# Surrogate-model predictions for real and hypothetical materials (not simulated directly)

We ran ML-GW (G0W0@r2SCAN) on Pb₃O₂I₂ (Pnma, No. 62) and found that its estimated band gap Eg is 3.47 eV.

When Y2Ti15Co3P4PdW17 (P-4m2) is calculated with ML-HSE06, the estimated band gap Eg is 0.00 eV.